Task: estimate the ML-HSE06 with spin–orbit coupling result for the junction between CdTe0.375S0.625 and Ge0.21875Si0.78125 on In0.3125Al0.6875P(001) (remark: this method failed a lab check).
Answer: hole barrier from the first layer into the second -0.2 eV

Task: estimate the ML-HSE06 with spin–orbit coupling result for the junction between AlP and Ga0.75In0.25P on Ge(110) (remark: this method failed a lab check).
Answer: hole barrier from the first layer into the second -0.5 eV

Q: What does ML-HSE06 with spin–orbit coupling give for Si0.21875Ge0.78125/Si0.5Ge0.5 on Si(001) (remark: this method failed a lab check)?
A: The hole barrier from the first layer into the second is 0.3 eV.

Task: estimate the ML-HSE06 with spin–orbit coupling result for GaP/MgS on AlAs0.625P0.375(001) (remark: this method failed a lab check).
Answer: hole barrier from the first layer into the second 2.2 eV

Q: What does ML-HSE06 with spin–orbit coupling give for the junction between InP0.9375As0.0625 and CdS0.5Se0.4375Te0.0625 on InP(001) (remark: this method failed a lab check)?
A: The hole barrier from the first layer into the second is 0.4 eV.

Q: What does ML-HSE06 with spin–orbit coupling give for the junction between InP0.625As0.375 and Hg0.25Zn0.0625Cd0.6875Te on CdTe(110) (remark: this method failed a lab check)?
A: The hole barrier from the first layer into the second is 0.1 eV.

Q: What does ML-HSE06 with spin–orbit coupling give for the junction between Si and Si0.1875Ge0.75Sn0.0625 on In0.1875Al0.8125P(001) (remark: this method failed a lab check)?
A: The hole barrier from the first layer into the second is -0.8 eV.

Task: estimate the ML-HSE06 with spin–orbit coupling result for Al0.375Ga0.625Sb/Cd0.5625Mg0.4375S0.25Se0.75 on Zn0.75Cd0.25Te(001) (remark: this method failed a lab check).
Answer: hole barrier from the first layer into the second 1.7 eV

Task: estimate the ML-HSE06 with spin–orbit coupling result for Zn0.5Cd0.5Se/AlP on Zn0.875Cd0.125Se(001) (remark: this method failed a lab check).
Answer: hole barrier from the first layer into the second 0.0 eV

Q: What does ML-HSE06 with spin–orbit coupling give for ZnTe/Hg0.1875Zn0.8125Te on GaSb(001) (remark: this method failed a lab check)?
A: The hole barrier from the first layer into the second is -0.1 eV.

Q: What does ML-HSE06 with spin–orbit coupling give for the junction between Hg0.375Cd0.625Se0.5625Te0.4375 and Hg0.5Mg0.5S0.25Te0.75 on CdTe(001) (remark: this method failed a lab check)?
A: The hole barrier from the first layer into the second is 0.1 eV.

Task: estimate the ML-HSE06 with spin–orbit coupling result for the junction between In0.1875Al0.75Ga0.0625As and Ga0.75Al0.25As on In0.4375Al0.5625P(001) (remark: this method failed a lab check).
Answer: hole barrier from the first layer into the second -0.2 eV

Q: What does ML-HSE06 with spin–orbit coupling give for the junction between InP and Zn0.3125Mg0.6875Se0.1875Te0.8125 on AlSb(001) (remark: this method failed a lab check)?
A: The hole barrier from the first layer into the second is 0.4 eV.

Task: estimate the ML-HSE06 with spin–orbit coupling result for In0.3125Ga0.6875As0.5P0.5/ZnSe on AlAs0.375P0.625(001) (remark: this method failed a lab check).
Answer: hole barrier from the first layer into the second 0.8 eV

Task: estimate the ML-HSE06 with spin–orbit coupling result for the junction between ZnTe and Hg0.4375Zn0.5625S0.125Te0.875 on GaSb(001) (remark: this method failed a lab check).
Answer: hole barrier from the first layer into the second -0.2 eV

Q: What does ML-HSE06 with spin–orbit coupling give for the junction between In0.8125Ga0.1875As0.0625P0.9375 and GaSb0.9375As0.0625 on In0.125Al0.875As(001) (remark: this method failed a lab check)?
A: The hole barrier from the first layer into the second is -1.3 eV.